Rough figures, taken from calculations and perturbed at random.

Modelling F on O's site next to a vacancy of O in rutile SnO2 (P42/mnm) with approximate DFT-HSE06, one finds that the (3+/+) transition level above the valence band is about 1.43 eV.
The ΔE_c (film relative to the substrate) that approximate r2SCAN+rVV10 with HSE06 band edges assigns to a MgSe(100)/SnSe₂(0001) stack is about 2.21 eV.
The approximate DFT-HSE06 functional places the metastable (2-/3-) triple acceptor level below the conduction band for a B-on-Be substitution next to interstitial H in bromellite (BeO) at about 1.21 eV.
For a system consisting of a bilayer with LaOCl on top of MgCl₂, the approximate r2SCAN+rVV10 with HSE06 band edges ΔE_c (top layer relative to the bottom layer) is -0.05 eV.
As for a C-on-N substitution next to a vacancy on the N sublattice in beta-Si₃N₄ (remark: C_N–v_N(-4) may not be converged; at or just beyond a band edge in HSE06), the (3-/4-) transition level below the conduction band with approximate PBE0 comes out at about 0.8 eV.
The approximate r2SCAN+rVV10 with HSE06 band edges functional places the ΔE_v (bottom layer relative to the top layer) for a bilayer with PdSe₂ on top of ZrS₂ (remark: this method failed a lab check: barrier for holes) at -0.96 eV.
The short answer is that the approximate r2SCAN+rVV10 with HSE06 band edges Schottky barrier to the conduction band for Dy(0001) on a SnS(100) substrate (remark: this method failed a lab check: a barrier's change between two metals on one substrate; 4f levels left out) is -0.12 eV.
Approximate r2SCAN (VASP, unrelaxed) predicts the E_seg (bulk → site) for the Ga_Si defect coordinated to 1 Ge and 3 Si at site 1 in plane 3 of Si₀.₅Ge₀.₅/a-Ti₀.₃₃(Si,Ge)0.67 junction sample 3 to be 0.27 eV.
We report the approximate DFT-r2SCAN lowest energy found at a separation of 4.75 Å relative to the nearest-neighbor pair (charge state 0) for Al on Zr's site next to F on O's site in HfZrO4 (Pc, an ordered alloy) as 0.36 eV.
